Machine-learning estimates for possibly hypothetical materials (not calculations):

ML-r2SCAN predicts that monoclinic CuIn$_{3}$(0 1 0) surface [P2$_{1}$/m] has a work function of 4.09 eV. ML-r2SCAN+rVV10 with HSE06 band edges predicts that the monoclinic ZrO$_{2}$(11$\bar{1}$)/orthorhombic ZrO$_{2}$(100) interface has a valence offset (film less substrate) of 0.38 eV. ML-r2SCAN predicts that cubic Zr$_{7}$Nb$_{2}$N$_{9}$ [Fm$\bar{3}$m] has a resistivity at 300 K of 38.9 μΩ cm. ML-r2SCAN gives Sc3Al [Pm-3m] a resistivity at 300 K of 46.3 μΩ cm. ML-r2SCAN+rVV10 gives monoclinic Sn$_{2}$SiTe$_{6}$ [P2] a shear modulus of 10.1 GPa. ML-r2SCAN predicts that orthorhombic Mg$_{3}$Rh$_{2}$Ga$_{4}$ [Fmm2] has a predicted band gap of 0.00 eV. ML-r2SCAN gives tetragonal LiBeAsO$_{4}$(1 0 2) surface [I$\bar{4}$] a surface energy of 0.98 J/m². ML-r2SCAN predicts that crystalline W$_{3}$TiN$_{4}$ on amorphous ZrO$_{2}$ (remark: a learned potential made the glass; this method failed a lab check) has an effective work function of 3.81 eV. ML-r2SCAN+rVV10 predicts that monoclinic Cd$_{2}$Zn$_{3}$Te$_{5}$(1 1 0) surface [C2] has an ionization potential of 5.51 eV. ML-r2SCAN predicts that trigonal Cr$_{2}$Ag$_{3}$Ga [P$\bar{3}$m1] has a shear modulus of 31.5 GPa. ML-r2SCAN+rVV10 gives W(110) on top of ScB$_{2}$(10$\bar{1}$1) (aluminium diboride type) (remark: this method failed a lab check) a work of separation of 4.17 J/m². ML-HSE06 gives monoclinic NaTl$_{3}$Ce$_{2}$S$_{6}$ [C2/m] a predicted band gap of 1.47 eV.